Cu8GeSi3O16 in C222, No. 21 by ML-r2SCAN+U => elastic modulus (E) 147 GPa
Al2Ru2O7 in Fd-3m, No. 227 by ML-r²SCAN => elastic modulus (E) 291 GPa
Mg2TiSn2S8 in P212121 by ML-r²SCAN => elastic modulus (E) 62 GPa
Ba2Ca2Cr2S in I4/mmm, No. 139 by ML-r2SCAN+rVV10 => elastic modulus (E) 33.2 GPa
NiPtVO6 in P4_2nm, No. 102 by ML-r2SCAN+U => elastic modulus (E) 215 GPa
PdSbAgTi in P4mm by ML-r²SCAN => elastic modulus (E) 93 GPa
La16ZnNi7Ir8O48 in P-1, No. 2 by ML-r2SCAN+U => elastic modulus (E) 155 GPa
Sn2PS2 in R-3m, No. 166 by ML-r2SCAN+rVV10 => elastic modulus (E) 58 GPa
ScZnRh2Ga2 in I4/mmm by ML-r²SCAN => elastic modulus (E) 158 GPa
BaCoC2 in Amm2 by ML-r²SCAN => elastic modulus (E) 128 GPa
GeSeS in P21/c by ML-r2SCAN+rVV10 => elastic modulus (E) 26.3 GPa
CsAuSe2 in P4/mbm by ML-r2SCAN+rVV10 => elastic modulus (E) 30.4 GPa